PtGa₂ contact on H-terminated diamond(111) | ML-r2SCAN with HSE06 band edges (remark: this method failed a lab check) | Schottky barrier height for electrons: 4.80 eV
amorphous Ge₀.₉₁Y₀.₀₉O₁.₉₆ | an ML model of a learned potential | specific mass: 3.39 g/cm3
NiCl₂(0001) covered by HfSe₂(0001) | ML-r2SCAN+rVV10 (remark: this method failed a lab check) | work of separation (WoS): 0.24 J/m²
Mg₂C₃ in C2/m, substitutional phosphorus on the carbon site, in the growth that favours it most | ML-r2SCAN with HSE06 band edges (remark: further charges may be stable) | formation energy (EF = Eg/2): 2.66 eV
amorphous Ge₀.₈₇Al₀.₁La₀.₀₃O₁.₉₄ | ML-r2SCAN+rVV10 (remark: a learned potential made the glass) | tensile modulus: 49.5 GPa
SrAcGaHfO₆ in P2₁/m, (102̄)-oriented surface | ML-DFT-r2SCAN | surface energy σ: 1.33 J/m²
AgPdGa in P4/nmm | ML-DFT-r2SCAN | mean linear CTE at 300 K: 17.8 ×10⁻⁶ K⁻¹
Y₆Te₃SeS₂ in C2/m | ML-DFT-r2SCAN | free-carrier plasma frequency: 2.50 eV
Mo(PS₄)F in P1̄ | ML-r2SCAN+U | incompressibility: 18.8 GPa
Ba₁₂PdAu₆ in Im3̄, (110)-oriented surface | ML-DFT-r2SCAN | surface energy σ: 0.39 J/m²
Li₃Fe₃Sc₂O₃F₁₂ in R32 | ML-DFT-HSE06 | estimated energy gap: 4.19 eV
amorphous Zn₀.₆₈Sn₀.₂₆Ga₀.₀₆O₁.₂₉ | ML-r2SCAN+rVV10 (remark: a learned potential made the glass) | gravimetric density: 5.96 g/cm3
amorphous silicon phosphorus boron oxynitride (P/(Si+P+B) = 0.2, B/(Si+P+B) = 0.2, N/(N+O) = 0.35) | ML-r2SCAN+rVV10 (remark: a learned potential made the glass) | energy of formation ΔEf: -2.05 eV per atom
ScRh₃ contact on GaN(0001) | ML-DFT-r2SCAN | interfacial energy per unit area (γ_int): 0.87 J/m²
a-SiO₂/a-HfO₂ heterostructure with a ternary oxide interlayer of 50 cation% Ga and 50 cation% Sc at a cation sheet density of 3.6×10¹⁴ cm⁻² | ML-DFT-r2SCAN (remark: a learned potential made the glass; this method failed a lab check; the HfO2 is largely crystalline) | ΔVT: -0.034 V
O-terminated PdCoO₂(0001) (delafossite type)/Cu₃Au(111) interface | ML-r2SCAN+rVV10 (remark: this method failed a lab check) | interfacial cleavage energy: 2.63 J/m²
HfMoO₅ in C2/c, (100)-oriented surface, from the bulk band edges | ML-DFT-HSE06 | ionization potential (IP): 8.21 eV
Ba₅PbI₄ in I4/m, (310)-oriented surface | ML-r2SCAN+rVV10 | WF: 2.17 eV
amorphous Al₂O₃ with a crystalline TlZrN₂ overlayer, with 7 interfacial O atoms per nm² | ML-DFT-r2SCAN (remark: a learned potential made the glass; this method failed a lab check) | effective work function (EWF): 5.15 eV
Sr₂CaSO₆ in P2₁/c, (010)-oriented surface, from the bulk band edges | ML-DFT-r2SCAN | ionization potential (IP): 6.17 eV
interface of LaAlO₃ with BiGaO₃ grown on LaAlO₃(001) | an ML model of a dielectric-dependent hybrid with spin–orbit coupling (remark: this method failed a lab check) | valence band offset (first layer relative to the second layer): -1.22 eV
Ta₅Fe in P4/mmm, (001)-oriented surface | ML-DFT-r2SCAN | ΔE_ads(NH₃) at the r²SCAN level: -1.10 eV
CeZnAsO in R3̄m | ML-DFT-r2SCAN | hole effective mass mh*: 8.8 m0
Be₃In₆GeSi₂As₁₂ in Pc, (010)-oriented surface | ML-DFT-r2SCAN | ionization potential (IP): 5.11 eV